Calculated results with some random noise added

Calculations on silicon on the gallium site paired with the gallium vacancy in CuAu-type InGaAs2 (an ordered alloy) with approximate HSE06 (remark: Si_Ga–v_Ga(-2) can rearrange into a lower defect; Si_Ga–v_Ga can rearrange into a lower defect; v_Ga can rearrange into a lower defect) yield a complex binding energy with E_F at the conduction band's bottom of 1.04 eV.

With approximate HSE06, we obtain for a complex of the Al-on-La substitution and a single H interstitial at nearest-neighbour separation in hexagonal La2O3 a binding energy (positive if they attract) (between neutral defects) of 0.61 eV.

Calculations on B on Si's site next to a vacancy of O in low quartz (SiO2) with approximate HSE06 yield a pair binding energy for a Fermi level at the valence band's top of 2.82 eV.

With approximate HSE06, we obtain for P at a S site paired with P substituting for S in 2H-MoS2 in P63/mmc (remark: P_S–P_S(0) has its parts in two layers) a binding energy (attraction positive) for P_S(-1) + P_S(-1) + 2 h⁺ → P_S–P_S(0) of 0.78 eV.

Calculations on sulfur in place of one nitrogen atom next to a silicon atom occupying a boron site in BN in F-43m with approximate HSE06 yield a binding energy (positive if they attract) (Fermi level at the valence band's top) of -1.96 eV.

With approximate HSE06, we obtain for a single Mn interstitial paired with Ga occupying one Si site at nearest-neighbour distance in silicon an energy of the +1/0 transition above the valence band top of 0.54 eV.

With approximate HSE06, we obtain for the 1NN complex of F on the O sublattice with the N_O substitutional defect in wurtzite ZnO in P63mc a transition level above valence band (+1/0) of 1.06 eV.

With approximate HSE06, we obtain for Ga on Hf's site next to Mg on Hf's site in HfZrO4 in Pc (an ordered alloy) (remark: the host may rearrange around Ga_Hf–Mg_Hf(+1); the host may rearrange around Ga_Hf–Mg_Hf(0)) a +1/0 level below the conduction band minimum of 5.11 eV.

With approximate HSE06, we obtain for Al on Ga's site next to a vacancy of Ga in β-Ga2O3 (remark: Al_Ga–v_Ga can rearrange into a lower defect; v_Ga can rearrange into a lower defect) a defect-pair binding energy for Al_Ga(0) + v_Ga(0) → Al_Ga–v_Ga(0) of -0.28 eV.

With approximate HSE06, we obtain for a single Li interstitial directly beside a vacant Ge site in germanium (remark: the atom fills the vacancy) a complex binding energy with E_F at mid-gap of 1.2 eV.

With approximate r2SCAN, we obtain for Ar_int with charge 0 in rutile GeO2 a migration enthalpy (along [0 0 1]) of 0.16 eV.

Calculations on Ga on As's site next to a vacancy of As in zinc-blende GaAs with approximate HSE06 (remark: Ga_As–v_As can rearrange into a lower defect; v_As can rearrange into a lower defect) yield a binding energy for Ga_As(-2) + v_As(+1) → Ga_As–v_As(-1) of 0.63 eV.

Calculations on Ge on Ga's site next to Sn on Ga's site in α-GaN with approximate HSE06 (remark: at or just beyond a band edge in HSE06) yield a transition level above valence band (+2/0) of 3.32 eV.

Calculations on Ca(i) in charge state +2 in GaP in F-43m (zinc-blende) with approximate r2SCAN yield a diffusion barrier (in all three dimensions) of 1.39 eV.

Calculations on a vacancy left by a missing Si atom immediately neighbouring O at an interstitial site in zinc-blende SiGe (an ordered alloy) with approximate HSE06 (remark: v_Si–O_i(0) can rearrange into a lower defect; at or just beyond a band edge in HSE06) yield a position of the +1/0 level above the VBM of -0.43 eV.

Calculations on a Li interstitial beside Lu replacing a Hf atom in monoclinic HfO2 in P21/c with approximate HSE06 yield a binding energy at E_F = mid-gap of 0.26 eV.

With approximate HSE06, we obtain for the V_O-V_O pair in rhombohedral LaAlO3 a pair binding energy for a Fermi level at the valence band's top of -0.07 eV.

With approximate r2SCAN, we obtain for interstitially diffusing Ga, q = +1 in bixbyite Y2O3 a migration barrier (in all three dimensions) of 0.61 eV.

Calculations on a H atom at an interstitial site beside a H atom at an interstitial site in 2H-WSe2 in P63/mmc with approximate HSE06 yield a defect-pair binding energy for H_i(0) + H_i(0) → H_i–H_i(0) of 1.99 eV.

With approximate HSE06, we obtain for S on C's site next to interstitial C in 4H-SiC a binding energy (attraction positive) for S_C(+2) + C_i(-1) → S_C–C_i(+1) of 1.32 eV.

With approximate r2SCAN, we obtain for mobile interstitial P [+5] in fluorite CaF2 (remark: 7 of the search's elastic bands or relaxations gave no result, which could hide a lower path; In r2SCAN a form with the displaced host atom further from the guest, or the host further rearranged, lies up to 0.1 eV below the lowest compact form; In r2SCAN the search met a form with two or more host atoms on other elements' sites, 2.6 eV under the path's top) a long-range migration barrier (in all three dimensions) of 3.45 eV.

Calculations on interstitial Pd in charge state 0 in zinc-blende BAs with approximate r2SCAN yield a kinetic barrier to long-range diffusion (in all three dimensions) of 0.92 eV.

Calculations on C substituting for N next to Sc in place of one Al atom in w-AlN with approximate HSE06 yield an association energy for C_N(-1) + Sc_Al(0) → C_N–Sc_Al(-1) of -0.23 eV.

Calculations on a complex of Zn on the Al sublattice and La substituting for Al at nearest-neighbour separation in α-Al2O3 with approximate HSE06 (remark: La_Al–Zn_Al(+3) may not be converged; the host may rearrange around La_Al–Zn_Al(+3)) yield a pair binding energy (La_Al(+2) + Zn_Al(+1) → La_Al–Zn_Al(+3)) of -0.07 eV.

Calculations on Y on Sn's site next to interstitial H in litharge-type SnO with approximate HSE06 yield a binding energy (Fermi level at mid-gap) of 1.2 eV.

Calculations on migration of interstitial cobalt in ZnS in F-43m (zinc-blende, charge +2, unpaired electrons: 3) with approximate HSE06 yield a long-range migration barrier (in all three dimensions) of 0.61 eV.

Calculations on the P_Si-P_Si pair in HfSiO4 in I41/amd with approximate HSE06 (remark: some electrons of P_Si–P_Si(-6) may be the host's own; P_Si–P_Si(-6) may not be converged; the host may rearrange around P_Si–P_Si(-6); some electrons of P_Si(-5) may be the host's own; P_Si(-5) may not be converged) yield a binding energy (positive if they attract) (Fermi level at the conduction band's bottom) of -2.22 eV.

With approximate HSE06, we obtain for N replacing an O atom beside substitutional C on the O sublattice in monoclinic ZrO2 (remark: C_O–N_O(+7) may not be converged; a level of C_O–N_O may be missing) a +7/+5 level, VBM-referenced of 0.43 eV.

Calculations on Hf on the Si site paired with the Si vacancy in beta-Si3N4 with approximate HSE06 (remark: the host may rearrange around Hf_Si–v_Si(-2); Hf_Si–v_Si can rearrange into a lower defect; v_Si can rearrange into a lower defect) yield a stabilization energy of the pair in Hf_Si(0) + v_Si(-2) → Hf_Si–v_Si(-2) of 1 eV.

With approximate HSE06, we obtain for the Ga_Cd substitutional defect directly beside Ga on the Cd sublattice in zinc-blende CdTe in F-43m a (+2/0) level measured from the valence band maximum of 0.89 eV.

Calculations on a B atom occupying a Mg site in MgO in Fm-3m with approximate HSE06 (remark: some electrons of B_Mg(-2) may be the host's own) yield a location of ε(-1/-2) above the valence band edge of 6.17 eV.